Estimates for ideal, clean interfaces

{"formula": "F-43m LiZnN(110) with a Pnma LaLuO3(001) overlayer", "xc": "ML-estimated r2SCAN+rVV10", "separation work [J m⁻²]": 1.93}
{"formula": "Fm-3m Ag(110) on Pnma BaBr2(101)", "xc": "ML-estimated r2SCAN+rVV10", "remark": "this method failed a lab check: work of separation", "separation work [J m⁻²]": 0.46}
{"formula": "Ibam Ba2ZnBi2(010) with a Fd-3m C(110) overlayer", "xc": "ML-estimated r2SCAN+rVV10", "separation work [J m⁻²]": 1.52}
{"formula": "Cmcm NiB(010) with a Cmcm TaB(001) overlayer", "xc": "ML-estimated r2SCAN+rVV10", "separation work [J m⁻²]": 4.08}
{"formula": "Pm-3m Cu3Au(110) with a P6/mmm CoSn(20-21) overlayer", "xc": "ML-estimated r2SCAN+rVV10", "separation work [J m⁻²]": 2.36}
{"formula": "Rh(001)/Co2Si-type Ni2Si(101)", "xc": "ML-estimated r2SCAN+rVV10", "remark": "this method has passed no lab check, and failed one on pairs that react", "ideal work of separation (W_sep) [J m⁻²]": 4.63}
{"formula": "R-3 CaPtF6(01-12) with a P2_13 RhSi(111) overlayer", "xc": "ML-estimated r2SCAN+rVV10", "remark": "this method failed a lab check: work of separation", "separation work [J m⁻²]": 0.92}
{"formula": "P-3m1 Ti2O(01-11) on P42/mnm MoO2(101)", "xc": "ML-estimated r2SCAN+rVV10", "separation work [J m⁻²]": 3.24}
{"formula": "Pnma SrCaSi(100) with a P6_322 Ni3N(10-11) overlayer", "xc": "ML-estimated r2SCAN+rVV10", "remark": "this method failed a lab check: work of separation", "separation work [J m⁻²]": 2.47}
{"formula": "P-3m1 PdTe2(0001) with a P-6m2 NbN(10-10) overlayer", "xc": "ML-estimated r2SCAN+rVV10", "separation work [J m⁻²]": 0.48}
{"formula": "P-3m1 Rb2PtC2(10-10) with a Fm-3m Co2MnSi(211) overlayer", "xc": "ML-estimated r2SCAN+rVV10", "remark": "this method failed a lab check: work of separation", "separation work [J m⁻²]": 0.55}
{"formula": "Pm-3m ScPt(110) on I-42d CuInS2(110)", "xc": "ML-estimated r2SCAN+rVV10", "remark": "this method failed a lab check: work of separation", "separation work [J m⁻²]": 1.75}